Predictions of a model fitted to DFT for materials that may not exist (not simulated directly)

1. triclinic Ag3Cu4Ti4Ta3O19 (P-1, No. 2): ML-DFT-r2SCAN r2SCAN gap without the coupling 1.28 eV
2. tetragonal Ir2Sn3Ga6La (P4mm, No. 99), neutral vacant Ga site (VGa), Ga-rich regime: ML-DFT-r2SCAN change of net moment 0.00 μB
3. tetragonal Cu2Ga4MnSr3Se2O9 (I4/mmm, No. 139), (103) surface, from the bulk band edges: ML-DFT-r2SCAN electron affinity 2.59 eV
4. cubic AmLiCs2Cl6 (Fm-3m, No. 225): ML-r2SCAN+rVV10 shifted to the HSE06 gap refractive index at 589 nm 1.71